According to ML-r2SCAN on a learned potential's paths, O migration by the vacancy mechanism in KH3Se2O6 in Pbcn (charge: -2, path: the easiest) has an activation energy for migration of 0.52 eV.

According to ML-r2SCAN on a learned potential's paths, manganese vacancy hopping in manganese gallium oxide in P42/mbc, tetragonal (ion charge: 2, path: the easiest) has an activation energy for migration of 0.85 eV.

According to ML-r2SCAN on a learned potential's paths, strontium hopping between interstitial positions in SrY in Cmcm, orthorhombic (path: the easiest) has an activation energy for migration of 0.16 eV.

At the ML-r2SCAN+rVV10 on a learned potential's paths level, silver vacancy hopping in AgMg2AlS4 in I-42m, tetragonal (ion charge: 1, path: the easiest) shows an activation energy for migration of 1.26 eV.

According to ML-HSE06 on a learned potential's paths, Si migration by the vacancy mechanism in Ag2CdSiSe2S2 in Pc (charge: 1, path: the easiest) has an activation energy for migration of 1.15 eV.

According to ML-r2SCAN on a learned potential's paths, copper vacancy hopping in Cu3Ta2O8 in P-1, triclinic (ion charge: 2, path: the easiest) has an activation energy for migration of 1.09 eV.

According to ML-r2SCAN on a learned potential's paths, calcium vacancy hopping in CaPd in Pm-3m, cubic (path: the easiest) has an activation energy for migration of 0.50 eV.

At the ML-r2SCAN on a learned potential's paths level, aluminum hopping between interstitial positions in Y6Pd7Al16 in Pcca, orthorhombic (path: the easiest) shows an activation energy for migration of 1.12 eV.